Machine-learning estimates, not calculations

crystal; method; remark; ideal work of separation [J m⁻²]
P6/mmm BaAg5(10-10)/Pm-3m ThRh3(100); ML-predicted r2SCAN+rVV10; -; 2.7
interface between In(101) and Ta2O5(100); ML-predicted r2SCAN+rVV10; this method failed a lab check: a work of adhesion's change between two substrates; 0.5
Pmc2_1 AlGaN2(110) [wurtzite (10-10)]/C2/m In2Ge2O7(111); ML-predicted r2SCAN+rVV10; -; 2.1
Ibam SiSe2(010)/I4/mmm Ba2ZrO4(001); ML-predicted r2SCAN+rVV10; -; 0.3
Fm-3m ZrC(100)/Im-3m Fe(100); ML-predicted r2SCAN+rVV10; -; 3
Fm-3m Ac(110) on I41/a CaMoO4(001); ML-predicted r2SCAN+rVV10; this method failed a lab check: work of separation; 1.2
Pm-3n Cr3Si(100)/P4/nmm AgLaOS(001); ML-predicted r2SCAN+rVV10; this method failed a lab check: work of separation; 2.4
Pnma SrZrO3(001)/Fd-3m CoCr2O4(110); ML-predicted r2SCAN+rVV10; -; 2.9